None of the values below was calculated or measured; each is a machine-learned estimate of what the named method would yield. Some random noise has been added.

Here the segregation energy (negative when the best interface site is more stable than a site inside the semiconductor) for interstitial Ag at the boundary between silicon(110) and a film of V3Ge (remark: an idealized interface) is given by ML-r2SCAN as about -2.13 eV.
Within the ML-HSE06 approximation, the binding energy (neutral pair from neutral constituents, energy cost of separating the pair) for substitutional Hf neighboring substitutional Si (Hf_Ge–Si_Ge) in diamond-cubic Ge takes the value about 0.3 eV.
The value we adopt for the ML-HSE06 binding energy (positive if they attract) (between neutral defects) of a pair made of interstitial Pt and substitutional Nb on the Si site (Pt_i–Nb_Si) in zinc-blende Si0.5Ge0.5 (No. 216, an ordered alloy) is about 2.2 eV.
The predicted segregation energy (dopant energy at the best interface site minus that inside the semiconductor) for the Zr3Si2 (U3Si2 type)/germanium(110) heterointerface hosting an interstitial Ni atom (remark: an idealized interface), using ML-r2SCAN, is -1.8 eV.
ML-HSE06 predicts the pair binding energy (positive if bound) for neutral defects for the Si_Ti–Zr_Ti center in tetragonal TiSrO3 (No. 140) to be about 0.6 eV.
The table lists the ML-r2SCAN interface segregation energy (referenced to the dopant inside the semiconductor, negative if the best interface site attracts it) for interstitial Ni at the interface that silicon(110) forms with iridium oxide (remark: an idealized interface) as -1.26 eV.
The predicted interfacial segregation energy (energy at the preferred interface site, taking the semiconductor interior as zero) for a-Si0.6Ca0.4O1.16N0.29 on SiGe(001) with a single Pt interstitial at the interface (remark: an idealized interface; a learned potential made the glass), using ML-r2SCAN, is -1.0 eV.
As for a pair made of interstitial manganese and interstitial chromium in zinc-blende Si0.5Ge0.5 (F-43m, an ordered alloy), the association energy for neutral defects (positive if bound) with ML-HSE06 comes out at 1.1 eV.
Question: For silver(111) bonded to vanadium disilicide (11-21) with 7.6e14 H atoms per square centimetre in between (remark: this method has passed no lab check, and failed one on pairs that react), what is the relaxed separation energy per unit area in ML-r2SCAN+rVV10? Answer: 1.8 J/m^2.
When substitutional Sb on the Si site at the buried interface of Ti3Rh5 (relaxed from COD 1523696)-covered silicon(111) (remark: an idealized interface) is treated with ML-r2SCAN, the segregation energy (negative when the best interface site is more stable than a site inside the semiconductor) is -0.90 eV.
Within the ML-r2SCAN approximation, the interface segregation energy (referenced to the dopant inside the semiconductor, negative if the best interface site attracts it) for a single Ga atom replacing Si at an interface site in the Lu3Si5/silicon(111) stack (remark: an idealized interface) takes the value -1.0 eV.
For Bi on a host lattice site where scandium meets SiGe(001) (remark: an idealized interface), the best-site segregation energy (interface minus semiconductor interior) expected from ML-r2SCAN is -0.8 eV.
With exchange and correlation described by ML-HSE06, the binding energy (positive if they attract) (between neutral defects) for the (As_{Ge} + Li_{Ge}) complex in zincblende GeSi (ordered mixed crystal) is about 1.4 eV.
Turning to a cluster of one Sb substituted next to a vacancy in α-Ge after capturing one Cu atom in an interstitial position, the ML-HSE06 attachment energy (one extra neutral interstitial joining a neutral cluster, positive if bound) amounts to 3.6 eV.
Using ML-r2SCAN, we find that the segregation energy (dopant energy at the best interface site minus that inside the semiconductor) for interstitial Ta located at the silicon(110)/aluminum boundary (remark: an idealized interface) is -2.35 eV.
